Approximate values from a learned model for real and hypothetical materials

monoclinic Pb2CdO2Br2 (space group C2/m) by ML-r²SCAN → formation enthalpy -1.21 eV per atom